compound, symmetry, system, functional, remark, result
ZnSiTe4Se3O18, P-6, -, ML-r2SCANh, -, E_form -1.2 eV per atom
"crystalline Hf3Ti on amorphous ZrO2, interfacial oxygen 7 nm⁻²", -, -, ML-r²SCAN, a learned potential made the glass, unrelaxed interfacial separation energy per unit area 3.3 J/m^2
monolayer SnO on Co(10-10), -, -, ML-r2SCAN+rVV10, -, unrelaxed separation energy per unit area 1.6 J/m^2
Zr5MoN6, C2/m, (20-3) facet, ML-r²SCAN, -, vacuum work function 2.4 eV
Fe27Te20Pd18, P6_3mc, (11-20) facet, ML-r²SCAN, -, vacuum work function 4.5 eV
K2HgGeTe4, I-42m, antisite potassium on the mercury sublattice, ML-DD-RSH-CAM, further charges may be stable, transition level ε(0/−) measured from the VBM 0.3 eV
amorphous Hf91B9 oxide, -, -, ML-r²SCAN, a learned potential made the glass, ε(0) 18
PdB3, P6_3/mmc, -, ML-r²SCAN, -, modulus of elasticity in shear 81 GPa
La11Al4ZnIn4, I4/mmm, "aluminum–indium anti-site defect pair, charge: 0", ML-r²SCAN, -, site-exchange energy for two neighboring atoms -0.1 eV
orthorhombic Zr3N4, -, oxygen substitutional on nitrogen, ML-r2SCAN with HSE06 band edges, further charges may be stable, transition level ε(+/0) measured from the VBM 2.0 eV
Pnma HfSi(110) on Cmme Pb2OClF(010), -, -, ML-r2SCAN+rVV10 with HSE06 band edges, this method failed a lab check, n-type SBH 0.5 eV
MgSe2, Pa-3, nitrogen substitutional on selenium, ML-HSE, further charges may be stable, transition level ε(0/−) measured from the VBM 0.5 eV
Y5Sb3, P6_3/mcm, (0001) facet, ML-r2SCAN+rVV10, -, vacuum work function 2.7 eV
NdRhO3, Pnma, -, ML-r2SCAN+U, -, hole effective mass 2.3 mₑ
Hg2MgSe3, Imm2, -, ML-G0W0 with spin-orbit coupling, -, predicted electronic band gap 1.0 eV
KPbMnCl5, C2/c, -, ML-HSE, -, predicted electronic band gap 4.7 eV
amorphous Ni55Mg27Al18 oxide, -, -, ML-r2SCAN+rVV10, a learned potential made the glass, energy of formation -2.3 eV per atom
Te12H8ClCuO2S2, P-1, -, ML-r2SCAN+rVV10, -, CBM effective mass 0.8 mₑ
YMg2Cr3S8, R-3m, -, ML-r2SCAN and HSE06, -, high-frequency dielectric constant 6.1
LaZn5/InP(100) interface, -, -, ML-r2SCAN with HSE06 band edges, this method failed a lab check, n-type SBH 0.1 eV
MnSbF4, I4_1/amd, -, ML-r2SCAN+U, -, CBM effective mass 0.8 mₑ
Fe3Ga2Rh, C2/m, (310) facet, ML-r²SCAN, -, surface energy 1.7 J/m^2
monolayer WSSe (S side down)/Co(0001), -, -, ML-r2SCAN+rVV10 with HSE06 band edges, this method failed a lab check, n-type SBH 0.6 eV
Bi3NbO7, P-1, (001) facet, ML-r2SCAN+rVV10, -, ionisation energy 5.9 eV